Y6Ga2Cu2Si3Ag (Pnma); ML-r²SCAN; elastic modulus (E) 127 GPa
La3Al17Cd3Rh (R-3m); ML-r²SCAN; elastic modulus (E) 103 GPa
K3SbS4 (Cmc21); ML-r2SCAN+rVV10; elastic modulus (E) 22.2 GPa
LaYAg10Ge4 (P-42m); ML-r²SCAN; elastic modulus (E) 79 GPa
Mg3Pt4In2Sb2 (I-42m); ML-r²SCAN; elastic modulus (E) 97 GPa
La3AsN2 (P21/m); ML-r2SCAN+rVV10; elastic modulus (E) 88 GPa
Sn2AcBr2F5 (P63/mmc); ML-r2SCAN+rVV10; elastic modulus (E) 47.7 GPa
Sc2Rh4GaSb3 (P-4m2); ML-r²SCAN; elastic modulus (E) 81 GPa
K2Rb4Mn9O12 (P4/mbm); ML-r²SCAN; elastic modulus (E) 75 GPa
AgGa (Pnma); ML-r²SCAN; elastic modulus (E) 72 GPa
MoPt2 (C2/m); ML-r²SCAN; elastic modulus (E) 339 GPa
BiAlF6 (R-3); ML-r²SCAN; elastic modulus (E) 50 GPa
TiNb2CoB4 (Pm); ML-r²SCAN; elastic modulus (E) 475 GPa
LaNi4P4 (P4/mmm); ML-r²SCAN; elastic modulus (E) 140 GPa
KNi3Ga2 (P63/mmc); ML-r²SCAN; elastic modulus (E) 71 GPa
BaLaPd4GeSn3 (P4/nmm); ML-r²SCAN; elastic modulus (E) 64 GPa
Re9Si5Ni8Pt5 (Pmmn); ML-PBEsol; elastic modulus (E) 313 GPa
PdZnAl2 (I4/mmm); ML-r²SCAN; elastic modulus (E) 101 GPa
ScHf5N3 (Pmn21); ML-r²SCAN; elastic modulus (E) 277 GPa
Sr4InS5 (I4); ML-r2SCAN+rVV10; elastic modulus (E) 74 GPa
LaMg2Al4 (C2/c); ML-r²SCAN; elastic modulus (E) 92 GPa
CrPd6O (P4/mmm); ML-r²SCAN; elastic modulus (E) 126 GPa
Co2HF3 (P42/m); ML-r2SCAN+U; elastic modulus (E) 82 GPa
Ni8SiAs2 (C2/m); ML-r2SCAN+rVV10; elastic modulus (E) 140 GPa
La5Y5Te10Se2S2 (Pmmm); ML-r2SCAN+rVV10; elastic modulus (E) 77 GPa
Y3In3HfSe8 (R-3m); ML-r2SCAN+rVV10; elastic modulus (E) 64 GPa
Cs4Na4MoPd3 (I4/mmm); ML-r²SCAN; elastic modulus (E) 12.8 GPa
IrPd3Sn4 (Pm); ML-r²SCAN; elastic modulus (E) 121 GPa
SrY2MgAl4 (I4mm); ML-r²SCAN; elastic modulus (E) 87 GPa
LiInGaPSe2 (Imm2); ML-r2SCAN+rVV10; elastic modulus (E) 60 GPa
Zr2Ni3Al5 (R3m); ML-r²SCAN; elastic modulus (E) 214 GPa
Ho7ScAl8 (Pm-3m); ML-r²SCAN; elastic modulus (E) 106 GPa